Machine-learning estimates, not calculations

Compound, Theory, Interfacial work of separation [J m⁻²]
hexagonal YSi2(10-11)/trigonal Sb2Te(0001), ML-estimated r2SCAN+rVV10, 0.67
full-Heusler Co2FeAl(100)/hexagonal YSi2(10-10), ML-estimated r2SCAN+rVV10, 5.13